Surrogate-model predictions

* AgScO2(0001) with a BaMgF4(010) overlayer: ML-estimated r2SCAN+rVV10 work per unit area to separate the interface into two free surfaces 0.73 J/m2
* Im-3m V(100) on P-3m1 Ge2As2Te5(0001): ML-estimated r2SCAN+rVV10 (remark: this method failed a lab check: work of separation) work per unit area to separate the interface into two free surfaces 2.56 J/m2
* Sr2PdO3(101) with a Nb(110) overlayer: ML-estimated r2SCAN+rVV10 (remark: this method failed a lab check: work of separation) work per unit area to separate the interface into two free surfaces 2.33 J/m2
* P212121 GeF2(011) on Fm-3m NaF(100): ML-estimated r2SCAN+rVV10 work per unit area to separate the interface into two free surfaces 0.39 J/m2
* Bi2Te2Se(0001) with a BiO2(100) overlayer: ML-estimated r2SCAN+rVV10 work per unit area to separate the interface into two free surfaces 0.23 J/m2
* ZrSi(010) with a V3Si(100) overlayer: ML-estimated r2SCAN+rVV10 work per unit area to separate the interface into two free surfaces 3.47 J/m2
* Mn5Ge3(10-10) with a TiSi(001) overlayer: ML-estimated r2SCAN+rVV10 work per unit area to separate the interface into two free surfaces 2.23 J/m2
* P63/mcm Ti5Si3(10-10) on Fd-3m Ca2Nb2O7(110): ML-estimated r2SCAN+rVV10 (remark: this method failed a lab check: work of separation) work per unit area to separate the interface into two free surfaces 2.12 J/m2